# Approximate values from a learned model for materials that may not exist

ReBa₂RbO₆ [P2₁/c, monoclinic], Ba-on-Rb antisite (Ba(Rb))
functional: ML-hybrid DFT (HSE06)
remark: further charges may be stable
transition level above valence band (0/-1): 3.55 eV

Ca₄Si₂O₇F₂ [P2₁/c, monoclinic], substitutional N on the O site (N(O))
functional: ML-hybrid DFT (HSE06)
remark: further charges may be stable
transition level above valence band (0/-1): 2.50 eV

PbNi(SO4)2 [C2/m], interstitial O
functional: ML-hybrid DFT (HSE06)
remark: further charges may be stable
transition level above valence band (0/-1): 2.51 eV

ordered Mg₀.₂₅Cd₀.₂₅Zn₀.₅Te [I-42m, tetragonal], substitutional Cu on the Mg site (Cu(Mg))
functional: ML-r2SCAN+rVV10 with HSE06 band edges
remark: further charges may be stable
transition level above valence band (0/-1): 0.52 eV

ZrNa₂Si₃O₉ [P6₃/m, hexagonal], substitutional C on the O site (C(O))
functional: ML-DD-RSH-CAM
remark: further charges may be stable
transition level above valence band (0/-1): 5.73 eV

ZnCuVSe₃ [P2₁2₁2₁, orthorhombic], Cu-on-Zn antisite (Cu(Zn))
functional: ML-r2SCAN with HSE06 band edges
remark: further charges may be stable
transition level above valence band (0/-1): 0.45 eV

La2Ti2SiO9 [C2/m], Au on Si's site
functional: ML-r2SCAN with HSE06 band edges
remark: further charges may be stable
transition level above valence band (0/-1): 2.10 eV

NaP (sodium monophosphide) [P2₁2₁2₁, orthorhombic], substitutional N on the P site (N(P))
functional: ML-r2SCAN with HSE06 band edges
remark: further charges may be stable
transition level above valence band (0/-1): 1.44 eV

Cd₉Te₇Se₂ [F-43m, cubic], Te monovacancy (V(Te))
functional: ML-r2SCAN+rVV10 with HSE06 band edges
remark: further charges may be stable
transition level above valence band (0/-1): 1.40 eV

ordered Sr₀.₈Ca₀.₂O [I4/m, tetragonal], substitutional Li on the Ca site (Li(Ca))
functional: ML-DD-RSH-CAM
remark: further charges may be stable
transition level above valence band (0/-1): 1.90 eV

Hf3GeO8 [I-42m], O vacancy
functional: ML-r2SCAN with HSE06 band edges
remark: further charges may be stable
transition level above valence band (0/-1): 5.42 eV

Ti₅MgSiTe₄O₉ [P3₁21, trigonal], substitutional vanadium on the Ti site
functional: ML-r2SCAN with HSE06 band edges
remark: further charges may be stable
transition level above valence band (0/-1): 0.60 eV

CdSiAsP [Cc], Cd vacancy
functional: ML-DD-RSH-CAM
remark: further charges may be stable
transition level above valence band (0/-1): 0.16 eV

cubic boron antimonide, substitutional N on the Sb site (N(Sb))
functional: ML-DFT (r2SCAN)
remark: further charges may be stable
transition level above valence band (0/-1): 0.91 eV

Ag2Sc2Se3S [C2], Sc vacancy
functional: ML-hybrid DFT (HSE06)
remark: further charges may be stable
transition level above valence band (0/-1): 0.40 eV

defect chalcopyrite zinc aluminum telluride, substitutional Mg on the Al site (Mg(Al))
functional: ML-hybrid DFT (HSE06)
remark: further charges may be stable
transition level above valence band (0/-1): 0.16 eV

Ga₄HgAs₄Se [R3m, rhombohedral], substitutional Mg on the Ga site (Mg(Ga))
functional: ML-hybrid DFT (HSE06)
remark: further charges may be stable
transition level above valence band (0/-1): 0.00 eV

InTaO₄ (indium tantalate) [P2/c, monoclinic], substitutional N on the O site (N(O))
functional: ML-hybrid DFT (HSE06)
remark: further charges may be stable
transition level above valence band (0/-1): 2.29 eV

CuKCO₃ [Ibca, orthorhombic], substitutional F on the O site (F(O))
functional: ML-r2SCAN with HSE06 band edges
remark: further charges may be stable
transition level above valence band (0/-1): 2.01 eV

Hf₂N₂Se [Immm, orthorhombic], Se-on-N antisite (Se(N))
functional: ML-r2SCAN with HSE06 band edges
remark: further charges may be stable
transition level above valence band (0/-1): 2.53 eV

Hg₂P₂O₇·2H₂O [P-1, triclinic], substitutional Li on the Hg site (Li(Hg))
functional: ML-r2SCAN with HSE06 band edges
remark: further charges may be stable
transition level above valence band (0/-1): 1.41 eV

Al₂GaAs₃ [Cc, monoclinic], substitutional Mg on the Ga site (Mg(Ga))
functional: ML-r2SCAN with HSE06 band edges
remark: further charges may be stable
transition level above valence band (0/-1): 0.03 eV

ordered CuInSe₀.₅S₁.₅ [C2, monoclinic], substitutional Sb on the Se site (Sb(Se))
functional: ML-hybrid DFT (HSE06)
remark: further charges may be stable
transition level above valence band (0/-1): 0.72 eV

ordered Ga₀.₂₅Al₀.₇₅As [P-43m, cubic], substitutional Pt on the Ga site (Pt(Ga))
functional: ML-DD-RSH-CAM
remark: further charges may be stable
transition level above valence band (0/-1): 1.12 eV

CuNaCO₃ [P2₁/c, monoclinic], H interstitial (Hᵢ)
functional: ML-DD-RSH-CAM
remark: further charges may be stable
transition level above valence band (0/-1): 3.23 eV

WMoS4 [Cmm2], interstitial H
functional: ML-DD-RSH-CAM
remark: further charges may be stable
transition level above valence band (0/-1): 1.25 eV

Be₆TiB₆O₁₇ [Fm-3m, cubic], Be-on-Ti antisite (Be(Ti))
functional: ML-hybrid DFT (HSE06)
remark: further charges may be stable
transition level above valence band (0/-1): 0.96 eV

YBO₂Se [Cmc2₁, orthorhombic], substitutional N on the O site (N(O))
functional: ML-r2SCAN with HSE06 band edges
remark: further charges may be stable
transition level above valence band (0/-1): 0.34 eV

Ba₄O₃F₂ [C2/m, monoclinic], interstitial F (Fᵢ)
functional: ML-hybrid DFT (HSE06)
remark: further charges may be stable
transition level above valence band (0/-1): 0.74 eV

ordered MgSiAs₀.₅P₁.₅ [P222, orthorhombic], P monovacancy (V(P))
functional: ML-DD-RSH-CAM
remark: further charges may be stable
transition level above valence band (0/-1): 1.39 eV

ordered CuGa₀.₅Al₀.₅Te₂ [I-4, tetragonal], substitutional Mg on the Al site (Mg(Al))
functional: ML-r2SCAN+rVV10 with HSE06 band edges
remark: further charges may be stable
transition level above valence band (0/-1): 0.03 eV

AlMg₂CuS₄ [I-42m, tetragonal], Cu monovacancy (V(Cu))
functional: ML-hybrid DFT (HSE06)
remark: further charges may be stable
transition level above valence band (0/-1): 0.45 eV